Surrogate-model predictions

4H-carborundum, Va(Si)-K(i) pair
functional: estimated DFT-HSE06
remark: shallow levels aren't counted
(+/0) thermodynamic transition level above the valence band edge: 0.36 eV

m-zirconium(IV) oxide, B(Zr)-K(i) pair
functional: ML-predicted DFT-HSE06
remark: shallow levels aren't counted
(+/0) thermodynamic transition level above the valence band edge: 0.87 eV